Estimates, from a fitted model

For each compound: ML-estimated enthalpy of formation ΔH_f [eV/at.]; ML-estimated volume per atom V₀ [Å³]
Ge₂F, -0.99, 18.99
GdCo₀.₉₅Zn₀.₀₅O₂.₉₆₈, -2.60, 10.62
RbBr2, -1.35, 38.2
Gd₀.₉Lu₀.₁CoO₂.₉₆₈, -2.62, 10.57
Eu3B8Ru6Pb2O29, -2.17, 10.93
Zr₂Na, 0.06, 26.1
CdPb, -0.02, 26.1
CuAs, -0.02, 16.40
CsH₃F₄, -2.04, 14.86
Li4NBr, -0.91, 14.12
AgHCl₂, -0.65, 20.0
MgB₃H₈S₄Cl₁₁, -0.91, 19.42
Os₅Hf, -0.19, 15.17
PCu2, -0.13, 13.04
Yb₃Fe, -0.05, 29.4
HfTi₀.₈V₀.₂O₄, -3.45, 11.11